ML estimates for known or invented materials (not first-principles results):

[ML-r2SCAN+rVV10 with HSE06 band edges] CaMg2BiP (P3m1, #156), Mg vacancy, in the growth that favours it most (remark: further charges may be stable): defect formation enthalpy with the Fermi energy at midgap = 1.0 eV
[ML-r²SCAN] InCoNi8Sn12 (P2/c): rigidity modulus = 50 GPa